ML-r²SCAN predicts that BiLi5O5 (C2/m) has an effective mass (holes) of 2.21 m₀.

ML-r²SCAN+rVV10 gives CaAg2SiS2Se2 (C2/c) an effective mass (holes) of 0.50 m₀.

ML-r²SCAN predicts that Lu2O7Pb4 (P21) has an effective mass (holes) of 2.49 m₀.

ML-r²SCAN+rVV10 predicts that CsI5Pb2 (Cmmm) has an effective mass (holes) of 0.52 m₀.

ML-r²SCAN predicts that As3FO12Sr5 (P-1) has an effective mass (holes) of 16.9 m₀.

ML-r²SCAN+rVV10 gives Hg2RbSe4Tl (I222) an effective mass (holes) of 1.21 m₀.

ML-r²SCAN+rVV10 predicts that Na2S5Si2 (Cmcm) has an effective mass (holes) of 2.27 m₀.

ML-r²SCAN+rVV10 gives AgO6PSc2 (Imm2) an effective mass (holes) of 6.1 m₀.

ML-r²SCAN+rVV10, without spin-orbit coupling, averaged at 300 K, over all directions gives BaZn2P2 (P-3m1) a ⟨m_h*⟩ of 0.44 m₀.

ML-r²SCAN+rVV10 gives AcBr2F (R3m) an effective mass (holes) of 2.06 m₀.

ML-r²SCAN+U predicts that Nd8O21Te7Ti8 (P4122) has an effective mass (holes) of 0.82 m₀.

ML-r²SCAN+rVV10 predicts that HfInPSe6 (P21/c) has an effective mass (holes) of 1.53 m₀.

ML-r²SCAN gives LaNb(PO4)2(SO4) (Cc) an effective mass (holes) of 5.8 m₀.

ML-r²SCAN+rVV10 gives GaNaSSe (I212121) an effective mass (holes) of 0.80 m₀.

ML-r²SCAN predicts that AlLa4O24Sc7Y4 (P1) has an effective mass (holes) of 3.3 m₀.

ML-r²SCAN gives BaCaSnPtO6 (C2/c) an effective mass (holes) of 2.60 m₀.

ML-r²SCAN predicts that Gd2Ge2O7 (P-1) has an effective mass (holes) of 13.1 m₀.

an ML model of a calculation of effective masses (r²SCAN on HSE06's structure, without spin-orbit coupling) gives AlIn4N6Sc (Fdd2) a ⟨m_h*⟩ of 1.51 m₀.

ML-HSE06 with spin-orbit coupling where it matters, averaged at 300 K, over all directions predicts that AsPSr2Zn (P21/m) (carriers: holes) has an average hole effective mass (HSE06) of 0.275 m₀.

ML-r²SCAN+U gives Ca7Co4Mo4O24Sr (C2/m) an effective mass (holes) of 5.7 m₀.

ML-r²SCAN gives Cd2(PO4)(OH) (P-1) an effective mass (holes) of 3.5 m₀.

ML-r²SCAN+rVV10 predicts that Cr3O16Ti2W (P-1) has an effective mass (holes) of 7.2 m₀.

ML-r²SCAN+rVV10 gives C8H12B2N4O5 (P21212) an effective mass (holes) of 6.8 m₀.

ML-r²SCAN+U predicts that AsCaNbO8Zn2 (P21) has an effective mass (holes) of 6.3 m₀.